ordered CuSb0.5As0.5 (I-42d) was studied in ML-HSE, where its predicted band gap equals 0.00 eV.

Within ML-HSE, InMgPo2Cl (P21) is found to have a predicted band gap of 1.57 eV.

RuFr2O2F4 (C2/m) was studied in ML-HSE, where its predicted band gap equals 3.00 eV.

Within ML-GW (G0W0 from r2SCAN), Ga3CuP2S2 (P-4m2) is found to have a predicted band gap of 1.47 eV.

Within ML-HSE, Mn3O2S (C2/c) is found to have a predicted band gap of 2.46 eV.

Within ML-HSE, Fe3SrCsO6 (R32) is found to have a predicted band gap of 4.21 eV.

Within ML-DD-r2SCANH with spin-orbit coupling, Ge2GaSbC4 (Cmcm) is found to have a predicted band gap of 1.72 eV.

V15MoO32 (P-4m2) was studied in ML-HSE, where its predicted band gap equals 0.59 eV.

Zr(SeO3)2 (P41212) was studied in ML-HSE, where its predicted band gap equals 5.40 eV.

CdCu7SbI7 (R-3) was studied in ML-HSE, where its predicted band gap equals 1.52 eV.

Within ML-DD-RSH-CAM with spin-orbit coupling, Na5Sr4TaGe4P10 (P-1) is found to have a predicted band gap of 1.38 eV.

CdMgCs2Sb2 (Pmc21) was studied in ML-GW (G0W0 from r2SCAN), where its predicted band gap equals 1.17 eV.

SnInS (Pnma) was studied in ML-HSE, where its predicted band gap equals 0.28 eV.

Within ML-HSE, TaMgK2N3O7 (Amm2) is found to have a predicted band gap of 3.88 eV.

SnPaI6 (C2/m) was studied in ML-HSE, where its predicted band gap equals 2.46 eV.

Within ML-HSE, Ba2V5O24P4 (Cm) is found to have a predicted band gap of 2.28 eV.